Fd-3m LaRh2(110) on I-42d MgSiAs2(101) by ML-r²SCAN+rVV10 with HSE06 band edges (remark: this method failed a lab check) -> φBn 0.8 eV
full-Heusler Co2MnSn(110)/trigonal SrSb2O6(10-11) interface by ML-r²SCAN+rVV10 with HSE06 band edges (remark: this method failed a lab check) -> φBn 0.8 eV
orthorhombic WP2(111)/orthorhombic Ca2Sn(100) interface by ML-r²SCAN+rVV10 with HSE06 band edges (remark: this method failed a lab check) -> φBn 0.4 eV
3C-Ag(100)/wurtzite-derived Zn2PN3(100) interface by ML-r²SCAN+rVV10 with HSE06 band edges (remark: this method failed a lab check) -> φBn 2.3 eV
Pm-3m TmMg(100) on P41212 SiO2(001) by ML-r²SCAN+rVV10 with HSE06 band edges (remark: this method failed a lab check; 4f levels left out) -> φBn 2.1 eV
cubic ZrIr3(110)/hexagonal BN(0001) interface by ML-r²SCAN+rVV10 with HSE06 band edges (remark: this method failed a lab check) -> φBn 2.3 eV
P-6m2 WN(0001) on P42/nmc HgI2(001) by ML-r²SCAN+rVV10 with HSE06 band edges (remark: this method failed a lab check) -> φBn 0.2 eV
cubic Yb(111)/cubic SiC2N4(100) interface, coincidence cell 3 by ML-r²SCAN+rVV10 with HSE06 band edges (remark: this method failed a lab check) -> φBn 1.9 eV
orthorhombic ZrGe2(010)/hexagonal ZnO(10-10) interface by ML-r²SCAN+rVV10 with HSE06 band edges (remark: this method failed a lab check) -> φBn -0.2 eV
hexagonal Zr(10-10)/rhombohedral InSe(0001) interface by ML-r²SCAN+rVV10 with HSE06 band edges (remark: this method failed a lab check) -> φBn 0.8 eV
face-centered cubic Pb(111)/tetragonal Zr3GeO8(101) interface, coincidence cell 2 by ML-r²SCAN+rVV10 with HSE06 band edges (remark: this method failed a lab check) -> φBn 1.9 eV
rutile-type IrO2(101)/orthorhombic CaZrO3(010) interface by ML-r²SCAN+rVV10 with HSE06 band edges (remark: this method failed a lab check) -> φBn 2.9 eV
monoclinic Pd7Se2(10-1)/cubic ZnS(110) interface by ML-r²SCAN+rVV10 with HSE06 band edges (remark: this method failed a lab check) -> φBn 1.7 eV
hexagonal Tb(10-10)/orthorhombic SiS2(010) interface by ML-r²SCAN+rVV10 with HSE06 band edges (remark: this method failed a lab check; 4f levels left out) -> φBn 1.5 eV
R-3m Ti5Al2C3(0001) on C2/m AlNbO4(001) by ML-r²SCAN+rVV10 with HSE06 band edges (remark: this method failed a lab check) -> φBn 0.5 eV
ζ-Fe2N-type W2C(101)/tetragonal La2O2Te(101) interface by ML-r²SCAN+rVV10 with HSE06 band edges (remark: this method failed a lab check) -> φBn 0.9 eV
hexagonal PtSb(10-10)/tetragonal Ba3TiS5(001) interface by ML-r²SCAN+rVV10 with HSE06 band edges (remark: this method failed a lab check) -> φBn 0.9 eV
anti-ThCr2Si2-type Gd2BiO2(101)/tetragonal SnO2(110) interface by ML-r²SCAN+rVV10 with HSE06 band edges (remark: this method failed a lab check; 4f levels left out) -> φBn -0.5 eV
Pm-3m LaMg(100) on Fm-3m K2Pt(110), fit 2 by ML-r²SCAN+rVV10 with HSE06 band edges (remark: this method failed a lab check) -> φBn 0.2 eV
cubic NdSe(100)/orthorhombic Sr2Sn(100) interface by ML-r²SCAN+rVV10 with HSE06 band edges (remark: this method failed a lab check; 4f levels left out) -> φBn 0.2 eV
I4/mmm In(101) on P-4m2 InGaSb2(100) [zincblende (110)] by ML-r²SCAN+rVV10 with HSE06 band edges (remark: this method failed a lab check) -> φBn 0.1 eV
P63/mmc Mg(0001) on I-42d CuBSe2(101) by ML-r²SCAN+rVV10 with HSE06 band edges (remark: this method failed a lab check) -> φBn 1.4 eV
Pnnm CuSe2(010) on F-43m GaN(110) by ML-r²SCAN+rVV10 with HSE06 band edges (remark: this method failed a lab check) -> φBn 1.4 eV
hexagonal NbAu2(10-10)/cubic NaCl(100) interface by ML-r²SCAN+rVV10 with HSE06 band edges (remark: this method failed a lab check) -> φBn 1.3 eV